Machine-learning estimates for possibly hypothetical materials.

| Formula | Space group | Case | Method | Remark | Result |
|---|---|---|---|---|---|
| Fe(110) bonded to 4H-type SiC(10−10) | - | - | ML-r²SCAN+rVV10 with HSE06 band edges | - | n-type Schottky barrier 1.52 eV |
| ordered Sb<sub>2</sub>Se<sub>0.75</sub>S<sub>2.25</sub> | P-1 | Si interstitial defect | an ML model of the study of a defect (r²SCAN+rVV10, against HSE06's band edges) | further charges may be stable | defect formation energy at mid-gap under the most favorable growth conditions 1.15 eV |
| Ga<sub>6</sub>NiRh | C2/m | - | ML-r²SCAN | - | predicted energy band gap 0.00 eV |
| interface of Ga<sub>0.0625</sub>In<sub>0.9375</sub>As with InP<sub>0.3125</sub>As<sub>0.6875</sub>, coherently strained to (001)-oriented InAs | - | - | ML-HSE06 + spin-orbit coupling | this method failed a lab check | valence band offset (In<sub>0.9375</sub>Ga<sub>0.0625</sub>As relative to InAs<sub>0.6875</sub>P<sub>0.3125</sub>) 0.09 eV |
| Cu<sub>8</sub>S<sub>12</sub>Si<sub>3</sub>Ti | P1 | - | ML-r²SCAN | - | electronic dielectric permittivity ε<sub>el</sub> (r2SCAN meta-GGA) 9.1 |
| amorphous Al<sub>2</sub>O<sub>3</sub>-La<sub>2</sub>O<sub>3</sub> (molar ratio 91:9) | - | - | ML-r²SCAN+rVV10 | a learned potential made the glass | E 141 GPa |
| Ca<sub>2</sub>F<sub>6</sub>Ni | P1 | - | ML-r²SCAN+U | - | shear modulus 33.3 GPa |
| Ba<sub>3</sub>F<sub>3</sub>N | P2<sub>1</sub>/m | (10-1) surface plane, from the bulk band edges | ML-HSE06 | - | ionisation energy 2.69 eV |
| AlC<sub>2</sub>V<sub>5</sub> | Cmcm | (130) surface plane | ML-r²SCAN | - | workfunction 4.44 eV |
| F<sub>5</sub>Rb<sub>2</sub>Sb | Cmcm | - | ML-HSE06 | - | ion-clamped dielectric constant 2.19 |
| Rb10U10Ag3Au2S30 | C2/m | Ba on Rb's site | ML-r²SCAN+rVV10 with HSE06 band edges | further charges may be stable | (+/0) charge transition level above the VBM 1.20 eV |
| FeO<sub>6</sub>Sr<sub>2</sub>Te | P-1 | - | ML-r²SCAN+U and HSE06 | - | ion-clamped dielectric constant 3.82 |
| Ga<sub>2</sub>InN<sub>3</sub> | Cmc2<sub>1</sub> | substitutional C impurity at the N site | ML-HSE06 | further charges may be stable | acceptor ionization energy (0/-) 0.80 eV |
| C<sub>2</sub>NORuTi<sub>3</sub> | Pm | - | ML-r²SCAN | - | shear modulus 153 GPa |
| ordered NiGe<sub>0.75</sub>Si<sub>0.25</sub> | P2<sub>1</sub>/m | - | ML-r²SCAN | - | average linear thermal expansion coefficient at 300 K 11.4 10⁻⁶/K |
| CaSnSrTe<sub>6</sub>Zr | I-42m | - | ML-PBE0 | without LO-TO splitting | highest optical phonon frequency at Γ 214 cm^-1 |
| HfGa<sub>3</sub>/SiGe(100) Schottky contact | - | - | ML-r²SCAN | - | interface energy E<sub>int</sub> 1.00 J/m^2 |
| BaHfPd<sub>4</sub>SbSc<sub>2</sub> | Amm2 | - | ML-r²SCAN | - | bulk elastic modulus 71 GPa |
| amorphous Ge<sub>37</sub>As<sub>33</sub>Te<sub>21</sub>Si<sub>9</sub> | - | - | ML-HSE06 | a learned potential made the glass | predicted E<sub>gap</sub> (excl. tail states) 1.45 eV |
| Fe<sub>2</sub>InO<sub>9</sub>Sr<sub>3</sub> | P-3m1 | - | ML-r²SCAN+U | - | bare plasma frequency ω<sub>pl</sub> 1.99 eV |
| Ca5Mg2Tl | R-3m | - | ML-r²SCAN | - | bulk elastic modulus 24.9 GPa |
| Be<sub>4</sub>Nb | I4/mmm | (105) surface plane | ML-r²SCAN | - | workfunction 4.54 eV |
| Ba5Sn2P6 | Pbam | - | ML-r²SCAN and r²SCAN+rVV10 | - | ion-clamped dielectric constant 9.0 |
| AgS<sub>16</sub>TlZn<sub>14</sub> | Imm2 | - | ML-G0W0 with spin-orbit coupling | - | predicted energy band gap 1.92 eV |
| KIn3Al4Se8 | P1 | - | ML-r²SCAN+rVV10 | - | conduction-band effective mass 0.55 m_e |
| interface of MgTe<sub>0.8125</sub>Se<sub>0.1875</sub> with MgTe, coherently strained to (001)-oriented CdTe | - | - | ML-HSE06 + spin-orbit coupling | this method failed a lab check | valence band offset (MgSe<sub>0.1875</sub>Te<sub>0.8125</sub> relative to MgTe) 0.00 eV |
| RbCuZrSe2S | Cmcm | (010) surface | ML-r²SCAN | - | ionisation energy 1.77 eV |
| Au<sub>2</sub>V<sub>3</sub> | I4/mmm | (112) surface plane | ML-r²SCAN | - | specific surface energy 1.81 J/m^2 |
| amorphous GeO<sub>2</sub>–Nb<sub>2</sub>O<sub>5</sub>–HfO<sub>2</sub> (71.9 mol% GeO<sub>2</sub>, 19.8 mol% Nb<sub>2</sub>O<sub>5</sub>, 8.4 mol% HfO<sub>2</sub>) | - | - | ML-r²SCAN+rVV10 | a learned potential made the glass | energy of formation ΔE<sub>f</sub> -2.25 eV/atom |
| MgN<sub>6</sub> | Fddd | Mg vacancy diffusion, ion charge: 2, path: the easiest | ML-r²SCAN on a learned potential's paths | - | migration energy 1.69 eV |
| AgBa<sub>3</sub>BiO<sub>6</sub> | R-3c | T = 300 K | ML-r²SCAN | - | lattice thermal conductivity κ<sub>pure</sub> of isotopically pure material 1.45 W m⁻¹ K⁻¹ |
| BMgNdO<sub>4</sub> | Pnma | (011) surface plane | ML-r²SCAN+rVV10 | - | specific surface energy 1.25 J/m^2 |